Formula	Symmetry	System	Functional	Remark	Result
AlCu₅	P6̄2m	-	ML-r2SCAN	-	bulk modulus 156 GPa
GeMg₇S₁₀Zn₂	P1̄	(11̄0) surface, from the bulk band edges	ML-HSE06	-	ionization energy 5.2 eV
Al₀.₁₂₅Ga₀.₈₇₅N–In₀.₁₈₇₅Al₀.₁₈₇₅Ga₀.₆₂₅N heterointerface, strained to Al₀.₆₈₇₅Ga₀.₃₁₂₅N (101̄0)	-	-	ML-HSE06 with spin–orbit coupling	this method failed a lab check	electron barrier from the first layer into the second -0.5 eV
LiMgO₄Sb	Imma	-	ML-r2SCAN	-	energy of formation -2.2 eV/atom
Hf₃K₂Mg₃O₁₂Rb₄	P1̄	-	ML-G0W0 with spin-orbit coupling	-	predicted band gap 5.9 eV
Pd₄Pt₄Zn	I4/mmm	-	ML-r2SCAN	-	plasma frequency 5.6 eV
CoCuMg₄Rh₄	R3̄m	-	ML-r2SCAN	-	plasma frequency 4.4 eV
Zr5Ge3 on c-BN(110)	-	-	ML-r2SCAN	-	interface energy 3.1 J/m²
PtSi/4H-SiC(0001) metal-semiconductor junction	-	-	ML-r2SCAN with HSE06 band edges	this method failed a lab check	electron barrier 1.8 eV
Be₃Hg₃K₄Sn₂Te₁₂	C2/m	vacancy-mediated Sn self-diffusion, ion charge: 2, path: the easiest	ML-HSE06 on a learned potential's paths	-	migration barrier 1.0 eV
a-Nb₂₀.₈Ge₈.₅Sr₆O₄₄.₇N₂₀.₁	-	-	ML-r2SCAN with HSE06's shift	a learned potential made the glass; this method failed a lab check	predicted Tauc gap 3.3 eV
In₀.₀₆₂₅Ga₀.₉₃₇₅As₀.₅₆₂₅Sb₀.₄₃₇₅–Al₀.₅₆₂₅Ga₀.₄₃₇₅As₀.₄₃₇₅Sb₀.₅₆₂₅ heterointerface, strained to InP (001)	-	-	ML-HSE06 with spin–orbit coupling	this method failed a lab check	electron barrier from the first layer into the second 0.6 eV
Ag2SnTeSe2	Cmc21	In on Sn's site	ML-r2SCAN+rVV10 with HSE06 band edges	further charges may be stable	transition level above valence band (+1/0) 0.0 eV
In₀.₅₆₂₅Al₀.₄₃₇₅P–Al₀.₆₂₅Ga₀.₃₇₅As heterointerface, strained to InP (001)	-	-	ML-HSE06 with spin–orbit coupling	this method failed a lab check	hole barrier from the first layer into the second -0.4 eV
amorphous Zn87Zr13 oxynitride with 14% N	-	-	ML-r2SCAN+rVV10	a learned potential made the glass	density 5.5 g/cm³
HgGaLaSiAs4	P222	(120) surface	ML-r2SCAN	-	surface energy 0.6 J/m2